Approximate values from a learned model for possibly hypothetical materials.

At the ML-r2SCAN on a learned potential's paths level, V(Zn) migration in orthorhombic BiZn2Se2(PSe4) (space group Pnma, orthorhombic) (ion charge: 2, path: the easiest) shows a diffusion energy barrier of 1.0 eV. At the ML-HSE06 on a learned potential's paths level, Mg migration by the vacancy mechanism in MgTi3Zn3Sb2O13 (space group P-3m1) (charge: 2, path: the easiest) shows a diffusion energy barrier of 1.9 eV. At the ML-r2SCAN+rVV10 on a learned potential's paths level, Rh diffusing interstitially in tetragonal Ta4Rh5Sb5 (space group I-4, tetragonal) (ion charge: 2, path: the easiest) shows a diffusion energy barrier of 1.0 eV. According to ML-r2SCAN on a learned potential's paths, O migration by the vacancy mechanism in Li2P3HPd3O15 (space group P1) (charge: -2, path: the easiest) has a diffusion energy barrier of 1.1 eV. At the ML-r2SCAN on a learned potential's paths level, V(O) migration in rhombohedral ZnGd2SnO6 (space group R3, rhombohedral) (ion charge: -2, path: the easiest) shows a diffusion energy barrier of 0.6 eV. At the ML-r2SCAN on a learned potential's paths level, N migration by the vacancy mechanism in TaMoN (space group P4/nmm) (path: the easiest) shows a diffusion energy barrier of 3.1 eV. According to ML-HSE06 on a learned potential's paths, Mg migration by the vacancy mechanism in MgAl2SnN4 (space group I-42m) (charge: 2, path: the easiest) has a diffusion energy barrier of 3.1 eV. At the ML-r2SCAN on a learned potential's paths level, P diffusing interstitially in hexagonal Pd6Ge2P (space group P-62m, hexagonal) (path: the easiest) shows a diffusion energy barrier of 0.8 eV. According to ML-HSE06 on a learned potential's paths, V(O) migration in cubic YAlH16C16O9 (space group Pm-3m, cubic) (ion charge: -2, path: the easiest) has a diffusion energy barrier of 1.3 eV. According to ML-r2SCAN+rVV10 on a learned potential's paths, Se migration by the vacancy mechanism in GeSe (space group P212121) (charge: -2, path: the easiest) has a diffusion energy barrier of 0.7 eV. According to ML-r2SCAN+rVV10 on a learned potential's paths, Ba diffusing interstitially in rhombohedral BaGeTe2 (space group R3m, rhombohedral) (ion charge: 2, path: the easiest) has a diffusion energy barrier of 0.5 eV. According to ML-r2SCAN on a learned potential's paths, V(Ga) migration in trigonal Li3Rh2Ga (space group P-3m1, trigonal) (path: the easiest) has a diffusion energy barrier of 1.8 eV. At the ML-r2SCAN+U on a learned potential's paths level, O diffusing interstitially in double perovskite Ba2ZnMoO6 (path: the easiest) shows a diffusion energy barrier of 0.9 eV. According to ML-r2SCAN+rVV10 on a learned potential's paths, V(S) migration in monoclinic Bi2S3 (space group C2/m, monoclinic) (ion charge: -2, path: the easiest) has a diffusion energy barrier of 0.9 eV. At the ML-r2SCAN on a learned potential's paths level, Pt migration by the vacancy mechanism in VCrPt6 (space group P4/mmm) (path: the easiest) shows a diffusion energy barrier of 1.5 eV. At the ML-r2SCAN on a learned potential's paths level, V(Po) migration in monoclinic ZrPo3 (space group P2_1/m, monoclinic) (path: the easiest) shows a diffusion energy barrier of 0.6 eV. At the ML-HSE06 on a learned potential's paths level, N diffusing interstitially in monoclinic HfPN3 (space group C2/c, monoclinic) (path: the easiest) shows a diffusion energy barrier of 1.0 eV. According to ML-r2SCAN on a learned potential's paths, V(Cu) migration in cubic Cu4TiTe4 (space group P-43m, cubic) (ion charge: 2, path: the easiest) has a diffusion energy barrier of 0.8 eV. At the ML-r2SCAN on a learned potential's paths level, Sc migration by the vacancy mechanism in Sc3PdCo2 (space group P4/mmm) (path: the easiest) shows a diffusion energy barrier of 0.9 eV. According to ML-r2SCAN on a learned potential's paths, Ca diffusing interstitially in orthorhombic Ca2Bi2O7 (space group Imma, orthorhombic) (ion charge: 2, path: the easiest) has a diffusion energy barrier of 0.5 eV. At the ML-r2SCAN on a learned potential's paths level, Sc migration by the interstitial mechanism in Sc5Bi2 (space group Pnma) (path: the easiest) shows a diffusion energy barrier of 0.5 eV. According to ML-r2SCAN on a learned potential's paths, V(Ni) migration in orthorhombic La6FeNiIn2 (space group Amm2, orthorhombic) (path: the easiest) has a diffusion energy barrier of 1.2 eV. At the ML-r2SCAN on a learned potential's paths level, V(Au) migration in trigonal Ba6ThAu2N6 (space group P3m1, trigonal) (path: the easiest) shows a diffusion energy barrier of 1.2 eV. According to ML-r2SCAN+U on a learned potential's paths, O migration by the interstitial mechanism in YCeO3 (space group P21/c) (charge: -2, path: the easiest) has a diffusion energy barrier of 1.0 eV. According to ML-HSE06 on a learned potential's paths, Pb diffusing interstitially in tetragonal Pb2SnFeO6 (space group I4mm, tetragonal) (ion charge: 2, path: the easiest) has a diffusion energy barrier of 0.2 eV. According to ML-r2SCAN on a learned potential's paths, Sr migration by the vacancy mechanism in Sr2SnGe2 (space group P4/mbm) (path: the easiest) has a diffusion energy barrier of 1.0 eV. At the ML-r2SCAN+rVV10 on a learned potential's paths level, S diffusing interstitially in monoclinic Mg6Cd11Te16S (space group C2, monoclinic) (path: the easiest) shows a diffusion energy barrier of 0.6 eV. At the ML-r2SCAN on a learned potential's paths level, V(Zn) migration in cubic Zn2Ge3O8 (space group P4_332, cubic) (ion charge: 2, path: the easiest) shows a diffusion energy barrier of 0.7 eV. According to ML-r2SCAN on a learned potential's paths, V(Ba) migration in tetragonal BaCu5ZnP2 (space group P4/mmm, tetragonal) (path: the easiest) has a diffusion energy barrier of 1.4 eV. According to ML-r2SCAN on a learned potential's paths, V(La) migration in cubic EuLa3 (space group Pm-3m, cubic) (path: the easiest) has a diffusion energy barrier of 0.5 eV. At the ML-r2SCAN on a learned potential's paths level, V(Mn) migration in hexagonal Mn3Sn (space group P6_3/mmc, hexagonal) (path: the easiest) shows a diffusion energy barrier of 0.7 eV. At the ML-HSE06 on a learned potential's paths level, V(Rh) migration in monoclinic K4RhO4 (space group C2/m, monoclinic) (ion charge: 3, path: the easiest) shows a diffusion energy barrier of 1.7 eV.